All results below come from a machine-learned surrogate that estimates what the named method would give; none is a calculation or measurement. Some random noise has been added.

The estimated r2SCAN value of the energy of segregation (dopant at the optimal interface site minus dopant in the semiconductor) for the Bi-on-Si substitution at the interface that SiGe(001) forms with Pd (remark: an idealized interface) is -1.38 eV.
For Al on the Si sublattice at an interface site in the PtSn4/Si(110) stack (remark: an idealized interface), the dopant segregation energy at the estimated r2SCAN level of theory is -1.35 eV.
The estimated r2SCAN data give the relaxed film-substrate work of separation for the interface between In(101) and β-YF3-type YF3(111) containing 8.4 S atoms per square nanometre (remark: not checked against measurements) as 0.55 J/m².
Entry for an interface between Ru and Si(111) containing P substituting for Si (remark: an idealized interface): estimated r2SCAN bulk-to-interface segregation energy = about -0.8 eV.
In the case of Cr at an interstitial site at the boundary between Si(111) and a film of Re (hcp) (remark: an idealized interface), the bulk-to-interface transfer energy (dopant energy at the best interface site minus that in the semiconductor) from estimated r2SCAN is -2.3 eV.
Checked the estimated HSE06 pairwise binding energy for a defect pair in La2O3 (P-3m1) with Pd occupying one La site next to one Bi atom in place of a host O atom (remark: all defects neutral) and got about 2.9 eV.
The estimated r2SCAN prediction for the best-site segregation energy (interface minus semiconductor interior) of an interstitial Na atom at the ScPd3/Si(001) interface (remark: an idealized interface) is -0.40 eV.
In the estimated r2SCAN description of the Pt(111)/Li2O(111) (antifluorite structure) junction incorporating 4.8e14 F atoms per square centimetre (remark: not checked against measurements), the relaxed separation energy per unit area is 0.6 J/m2.
Estimated HSE06 pair binding energy (energy of the isolated neutral defects minus that of the neutral pair) for Si with a single Fe interstitial sitting right next to one Pd atom in an interstitial position: about 1.2 eV.
The predicted binding energy (neutral pair relative to its separate neutral parts, positive if bound) for substitutional Sb on the W site in the first coordination shell of the O-on-Se substitution in bulk 2H-WSe2, using estimated HSE06, is about 0.5 eV.
Our estimated HSE06 estimate of the total binding energy (fully separated minus clustered, neutral charge states throughout) for a dopant-vacancy complex of composition Mg3V in Ge is about 3.5 eV.
With estimated r2SCAN, the interfacial segregation energy (energy at the preferred interface site, taking the semiconductor interior as zero) for one F atom in an interstitial position at the interface of Si(001) with an overlayer of Rh2Sb (remark: an idealized interface) is -0.84 eV.
